Machine-learning estimates, not calculations

| Compound | Theory | Remark | Interfacial work of separation [J m⁻²] |
|---|---|---|---|
| ZrN(100)/RbLaSe2(0001) | ML-predicted r²SCAN+rVV10 | this method failed a lab check: work of separation | 0.2 |
| CuPd(110)/N-terminated Ta2N(0001) interface | ML-predicted r²SCAN+rVV10 | this method has passed no lab check, and failed one on pairs that react | 2.2 |
| I4/mcm Zr2Ni(110) on Pm-3m PrB6(111) | ML-predicted r²SCAN+rVV10 | - | 3.2 |
| Sn(100)/Pd2Si(0001) interface | ML-predicted r²SCAN+rVV10 | this method has passed no lab check, and failed one on pairs that react | 2 |
| Re(0001)/Y5Ge3(0001) | ML-predicted r²SCAN+rVV10 | - | 3.2 |
| ScSe(100)/ZnAl2Se4(100) | ML-predicted r²SCAN+rVV10 | this method failed a lab check: work of separation | 0.6 |
| PtAl(110)/Hf(0001) | ML-predicted r²SCAN+rVV10 | - | 4.1 |
| Cu2CdSiSe4(010)/TlBiTe2(01-12) | ML-predicted r²SCAN+rVV10 | - | 0.3 |
| BiSe2(10-1)/NaYS2(10-11) | ML-predicted r²SCAN+rVV10 | - | 0.9 |
| Pa-3 CuS2(100) on Pm-3m FeCo(110) | ML-predicted r²SCAN+rVV10 | - | 2.8 |
| BeF2(10-10)/IrF3(10-11) | ML-predicted r²SCAN+rVV10 | - | 1.4 |
| Ag2SeO4(011)/Zn2SnO4(010) [spinel (110)] | ML-predicted r²SCAN+rVV10 | - | 1.2 |
| Cmcm ScSi(010) on R-3m HgIn(01-12) | ML-predicted r²SCAN+rVV10 | - | 1.6 |
| ScPt3(110)/Ti3AlN(100) | ML-predicted r²SCAN+rVV10 | - | 5 |
| SrSn(010)/α-W(110) | ML-predicted r²SCAN+rVV10 | - | 1.8 |
| YP(100)/ScPt3(111) | ML-predicted r²SCAN+rVV10 | - | 2.3 |